A fitted model's guesses for materials that may not exist (not first-principles results):

At the ML-r²SCAN+rVV10 level, a triclinic MgCdP8(100) slab (P-1) shows an ionization energy of 4.4 eV. At the ML-r²SCAN+rVV10 level, a rhombohedral MgBeSeS(11-20) slab (R3m) shows an ionization energy of 6.2 eV. According to ML-r²SCAN+U+rVV10, a triclinic Na3SrCa2Cl3F6(001) slab (P-1) has an ionization energy of 7.7 eV. According to ML-r²SCAN+rVV10, a monoclinic SbCsO3(010) slab (P2_1/c) has an ionization energy of 5.0 eV. At the ML-r²SCAN+rVV10 level, a rhombohedral CdAs2Cl2(01-18) slab (R-3m) shows an ionization energy of 5.7 eV. At the ML-r²SCAN level, the (103) surface of LiB6C (Immm) shows an ionization energy of 4.4 eV. According to ML-r²SCAN, a triclinic Hg2Mo2O7(10-1) slab (P-1) has an ionization energy of 7.6 eV. According to ML-r²SCAN, a triclinic ScGa2AlO6(010) slab (P-1) has an ionization energy of 6.9 eV. At the ML-r²SCAN level, the (010) surface of GdAlO3 (Pmc21) shows an ionization energy of 5.7 eV. At the ML-r²SCAN level, an orthorhombic TiSn3O8(011) slab (Immm) shows an ionization energy of 7.9 eV. According to ML-r²SCAN, a monoclinic (NH4)5RbTa6Cl20(010) slab (Cm) has an ionization energy of 4.3 eV. According to ML-r²SCAN+rVV10, a monoclinic Hg2Cd2ZnTe5(010) slab (Cm) has an ionization energy of 5.4 eV.